According to ML-r2SCAN, a (100) slab of triclinic scandium tungsten molybdenum oxide (Sc17WMo3O36) (P1, No. 1) (from the bulk band edges) has an ionization potential of 4.14 eV. At the ML model of a dielectric-dependent hybrid + spin-orbit coupling level, the β-Ga1.5Al0.5O3/β-Al0.25In0.25Ga1.5O3 heterojunction, coherently strained to (−201)-oriented β-AlGaO3 (remark: this method failed a lab check) shows a hole barrier from the first layer into the second of -0.21 eV.